| crystal | space group | method | interband contribution to ε<sub>2</sub> at 5 eV |
|---|---|---|---|
| CrRu<sub>5</sub>Ti<sub>6</sub> | P4/m, #83 | ML-r²SCAN | 13.6 |
| Ag<sub>5</sub>PtSc<sub>6</sub> | Cmmm, #65 | ML-r²SCAN | 7.11 |
| HfTaCSe | P-6m2 | ML-r²SCAN | 10.7 |
| YNiPd | Imma | ML-r²SCAN | 6.58 |
| C<sub>2</sub>TiV<sub>3</sub>Zn<sub>2</sub> | P3m1, #156 | ML-r²SCAN | 11.6 |
| GaIrSnZr | P4mm, #99 | ML-r²SCAN | 12.0 |
| AsPdY | Pmn2<sub>1</sub>, #31 | ML-r²SCAN | 8.21 |
| Sc13Te6Se16 | R-3 | ML-r²SCAN | 8.25 |
| Ni<sub>4</sub>P<sub>3</sub>Ti<sub>2</sub> | P-3m1, #164 | ML-r2SCAN+rVV10 | 8.41 |
| InPd<sub>6</sub>Zn<sub>3</sub> | P2<sub>1</sub>/m, #11 | ML-r²SCAN | 5.97 |
| AuPt<sub>2</sub>Tm | P6<sub>3</sub>/mmc, #194 | ML-r²SCAN | 7.65 |
| Al<sub>2</sub>AuHf | P4/mmm, #123 | ML-r²SCAN | 10.8 |
| Cd<sub>3</sub>Pr<sub>2</sub>Sb<sub>4</sub> | Cmcm, #63 | ML-r2SCAN+rVV10 | 7.12 |
| La3Sc3Nb4B12 | R3m | ML-r²SCAN | 9.3 |
| As<sub>8</sub>CoSc<sub>4</sub> | Pmm2, #25 | ML-r²SCAN | 9.8 |
| Mo<sub>7</sub>SiTa<sub>3</sub>W<sub>4</sub> | C2/m, #12 | ML-r²SCAN | 19.0 |
| CaMnPd<sub>7</sub>SiTi | P4/mmm, #123 | ML-r²SCAN | 6.32 |
| ordered Al<sub>9.5</sub>Ga<sub>0.5</sub>Fe<sub>5</sub>CoAg<sub>2</sub> | P4/nmm, #129 | ML-r²SCAN | 10.2 |
| La3Mg7In4 | C2/m | ML-r²SCAN | 5.05 |
| Co<sub>2</sub>CuHf<sub>2</sub> | Immm, #71 | ML-r²SCAN | 8.8 |
| Ag<sub>2</sub>InZr<sub>2</sub> | P4/mbm, #127 | ML-r²SCAN | 7.90 |
| CaIr2Ge | P63/mmc | ML-r²SCAN | 6.03 |
| IrNNbTi | P-6m2, #187 | ML-r²SCAN | 11.7 |
| C<sub>5</sub>Ta<sub>8</sub> | R-3m, #166 | ML-r²SCAN | 10.1 |
| AgIn<sub>5</sub>Ir<sub>2</sub> | Immm, #71 | ML-r²SCAN | 8.7 |
| Y3Hf3CoTe2 | P-62m | ML-r²SCAN | 8.8 |
| Bi4Sb2AsS | Cmmm | ML-r2SCAN+rVV10 | 1.80 |
| InSn<sub>4</sub>V | P2<sub>1</sub>/m, #11 | ML-r²SCAN | 5.63 |
| InO<sub>8</sub>Pt<sub>2</sub>Tl | Cmmm, #65 | ML-r²SCAN | 6.59 |
| Fe<sub>6</sub>InZn | P-6m2, #187 | ML-r²SCAN | 6.64 |
| ordered LaAl<sub>0.75</sub>Ga<sub>0.25</sub>Ni<sub>3</sub>B | R3m, #160 | ML-r²SCAN | 8.46 |
| Mo<sub>7</sub>Pd<sub>20</sub>Pt<sub>8</sub>Rh | C2/m, #12 | ML-r²SCAN | 6.08 |